Estimates, from a fitted model

Columns: ML-estimated lattice thermal conductivity κ_L [W/(m K)]; ML-estimated atomic volume [Å³ per atom]; ML-estimated enthalpy of formation [eV/atom]; ML-estimated melting point [K]; ML-estimated Debye characteristic temperature [K]
Cd4ZnGa2Te8 1.78 31.4 -0.48 1100 176
ZrLi2Se6 1.77 21.8 -1.1 1108 250
YbMg2Pt2 3.92 19.89 -0.9 1493 205
BaY2Se4 2.33 28.4 -2.2 1822 239
Fe0.92Co0.08As 5.2 13.92 -0.23 1246 404
Nb0.602W0.258CoSb 3.40 17.50 -0.26 1553 339
Ge1.6Sn0.4TeS 0.87 25.0 -0.27 821 201
Pr3TiBi5 1.45 28.4 -0.9 1471 172
FeAu2 2.31 15.63 0.03 1341 211
Ta0.81Pd0.05Co0.95Si 11.4 13.16 -0.63 2080 465
LiP2 3.59 18.10 -0.48 987 438
CoSi0.91Ge0.09 6.9 11.27 -0.46 1564 592
Li6EuBe2Sb4 2.01 20.0 -0.63 1177 288
Sn0.8Ge0.2Se 0.71 26.1 -0.41 896 189
GeWP 15.8 14.98 -0.28 1838 468
Ca2YbAs2 2.59 26.3 -1.4 1838 269
Ca0.94Sb12.07Fe3.6W0.4 1.45 22.4 -0.16 1138 288
Hf2Ru3I2 3.01 21.7 -0.61 1704 182
SiAsTe3 0.97 29.5 -0.11 754 189
GePdSb3 1.96 24.0 -0.23 791 208
Te4ZnGeAg2 (I-42m, No. 121) 0.87 29.6 -0.20 917 177
Te3Pt 4.30 26.0 -0.27 1227 202
TiOS 4.44 14.86 -2.3 1585 435
Ba2Ni2Ge2Pt3C3 3.18 17.32 -0.36 1401 247